formula  method  remark  valence band offset (In0.8125Al0.1875As relative to Al0.4375Ga0.5625As) [eV]
junction between In0.8125Al0.1875As and Al0.4375Ga0.5625As, (001) orientation, at the in-plane lattice constant of InAs  ML-HSE06 + SOC  this method failed a lab check  -0.16